# A fitted model's guesses for known or invented materials (not calculations)

| Formula | Symmetry | System | Theory | Result |
|---|---|---|---|---|
| Fm-3m Al(100) on top of P4/nmm CaHCl(001) | - | - | ML-r²SCAN+rVV10 | interface dipole potential 0.16 eV |
| CaSr3O4 | Cmmm | - | ML-r2SCAN meta-GGA | vibrational free energy at 50 K 43.8 meV per atom |
| AlPtCuMg | I-4m2 | - | ML-r2SCAN meta-GGA | interband imaginary permittivity ε″ at 1.25 eV 22.0 |
| AgSr | Pnma | (101) surface plane | ML-r2SCAN meta-GGA | direction-averaged surface stress (tensile positive) 0.51 N/m |